Ba$_{5}$Ni$_{4}$Al (space group P4/mmm, No. 123)
functional: ML-r²SCAN
ε$_{2}$^inter(1.5 eV): 15

La$_{6}$As$_{3}$Se$_{2}$S (space group C2/m, No. 12)
functional: ML-r2SCAN+rVV10
ε$_{2}$^inter(1.5 eV): 0.37

Tm$_{2}$GaAs$_{2}$ (space group P4/nmm, No. 129)
functional: ML-r²SCAN
ε$_{2}$^inter(1.5 eV): 12

YPt$_{6}$Ge$_{4}$ (space group P$\bar{6}$m2, No. 187)
functional: ML-r²SCAN
ε$_{2}$^inter(1.5 eV): 21